Values estimated by a neural network for possibly hypothetical materials (not first-principles results).

Mn₃GaSi₂Ru₃ (space group No. 14) by ML-r²SCAN → largest intraband plasma frequency 2.89 eV
CaY₂Sn₂ (space group No. 63) by ML-r²SCAN → largest intraband plasma frequency 2.48 eV
LaMg3Zn (space group P21/m) by ML-r²SCAN → largest intraband plasma frequency 3.60 eV
Ta₃Mn₄Ga (space group No. 123) by ML-r²SCAN → largest intraband plasma frequency 3.96 eV